Machine-learning estimates, not calculations

Q: What does ML-r2SCAN+rVV10 give for rhombohedral perovskite-structured LaAlO$_3$(11−20) covered by Fe(110) (remark: this method failed a lab check: a work of adhesion's change between two substrates)?
A: The interfacial work of separation is 1.5 J m⁻².

Task: estimate the ML-r2SCAN+rVV10 result for orthorhombic Pd$_3$Te$_2$(010) deposited on orthorhombic Sb$_2$Se$_3$(100) (remark: this method failed a lab check: work of separation).
Answer: interfacial work of separation 0.6 J m⁻²

Task: estimate the ML-r2SCAN+rVV10 result for cubic CuAu$_3$(110) deposited on cubic Co$_3$O$_4$(110) (remark: this method failed a lab check: work of separation).
Answer: interfacial work of separation 2.1 J m⁻²

Q: What does ML-r2SCAN+rVV10 give for hexagonal Ru(10-10) deposited on tetragonal Ta$_4$N$_5$(100)?
A: The interfacial work of separation is 3.8 J m⁻².

Q: What does ML-r2SCAN+rVV10 give for cubic PbSe(111) deposited on tetragonal OsAl$_2$(101)?
A: The interfacial work of separation is 1.8 J m⁻².

Task: estimate the ML-r2SCAN+rVV10 result for hexagonal Zr(0001) deposited on tetragonal TiSb$_2$(110).
Answer: interfacial work of separation 3.5 J m⁻²

Q: What does ML-r2SCAN+rVV10 give for I4/mcm Fe2B(001) on I4/m Ba2CaWO6(110) (remark: this method failed a lab check: work of separation)?
A: The interfacial work of separation is 1.4 J m⁻².

Task: estimate the ML-r2SCAN+rVV10 result for cubic TiRe(111) deposited on cubic YPt$_2$(110).
Answer: interfacial work of separation 4.3 J m⁻²

Q: What does ML-r2SCAN+rVV10 give for P6322 BaAl2O4(0001) on R-3c LaAlO3(0001)?
A: The interfacial work of separation is 1.9 J m⁻².

Task: estimate the ML-r2SCAN+rVV10 result for hexagonal Ta$_2$GaC(0001) deposited on orthorhombic Cr$_3$C$_2$(001).
Answer: interfacial work of separation 5.3 J m⁻²

Q: What does ML-r2SCAN+rVV10 give for I4/mmm In(110) on Fm-3m TiC(100)?
A: The interfacial work of separation is 1.6 J m⁻².

Task: estimate the ML-r2SCAN+rVV10 result for Pnma CaSnO3(010) on Pa-3 RuS2(100).
Answer: interfacial work of separation 1.3 J m⁻²

Task: estimate the ML-r2SCAN+rVV10 result for trigonal PtSe$_2$(0001) deposited on tetragonal IrO$_2$(101).
Answer: interfacial work of separation 0.6 J m⁻²

Q: What does ML-r2SCAN+rVV10 give for tetragonal Gd$_2$BiO$_2$(001) deposited on cubic KZnF$_3$(110) (remark: this method failed a lab check: work of separation)?
A: The interfacial work of separation is 2.1 J m⁻².

Q: What does ML-r2SCAN+rVV10 give for tetragonal MoO$_2$(100) deposited on orthorhombic Al$_4$CO$_4$(010) (remark: this method failed a lab check: work of separation)?
A: The interfacial work of separation is 1.8 J m⁻².

Q: What does ML-r2SCAN+rVV10 give for hexagonal Mg(0001) deposited on cubic CdS(111)A (remark: this method failed a lab check: work of separation)?
A: The interfacial work of separation is 1 J m⁻².